A fitted model's guesses for real and hypothetical materials:

Calculations on MnRu₁₅ intermetallic in Pm3̄m with ML-DFT-r2SCAN yield an α_V/3 at 300 K of 7 ppm/°C.
Calculations on a-As₃₁Se₃₆S₃₃ (at.%) with ML-r²SCAN with HSE06's shift (remark: a learned potential made the glass; this method failed a lab check) yield a predicted band gap energy by the Tauc method of 1.8 eV.
Calculations on Al on Ti's site in Ba6Ti3Te2O18 in Immm with ML-r²SCAN with HSE06 band edges (remark: further charges may be stable) yield an acceptor level (0/1-) above E_v of 0.8 eV.
With ML-r²SCAN, quasi-harmonic to first order, we obtain for Ti₄C₃Sb in R3̄m a r2SCAN-calculated average linear thermal expansivity at T = 300 K of 8 ppm/°C.
Calculations on a (3 1 0)-oriented surface of zinc gallium silicide ZnGa₆Si₂ in C2/m with ML-r²SCAN+rVV10 yield a workfunction of 4.3 eV.
With ML-DFT-r2SCAN, we obtain for NbNi₆Al intermetallic in P4/mmm a G of 108 GPa.
Calculations on Cs₅AgSnPd₂Br₁₂Cl₂ in P2₁ with ML-r²SCAN+rVV10 (remark: without LO-TO splitting) yield a maximum zone-center phonon frequency (no LO-TO splitting) of 296 cm⁻¹.
With ML-DFT-r2SCAN, we obtain for the thorium zirconium oxide ThZr₂O₆ in P2₁/c a formation energy from the elements of -3.8 eV per atom.
Calculations on Sr6NiRu2O12 in C2/m with ML-r²SCAN+U (remark: without LO-TO splitting) yield a maximum zone-center phonon frequency (no LO-TO splitting) of 773 cm⁻¹.
Calculations on the cesium palladium iodide Cs₈PdI₆ in Pm3̄m with ML-DFT-HSE06 yield a predicted electronic band gap of 1.5 eV.
With ML-DFT-r2SCAN, we obtain for Lu₃Hf₃SnBiO₁₃ in R3 a static dielectric constant of 37.
Calculations on migration of the Fe vacancy in diiron trisulfide (Fe₂S₃) in R3̄c (ion charge: 3, path: the easiest) with ML-r²SCAN+U on a learned potential's paths yield a migration barrier of 1.1 eV.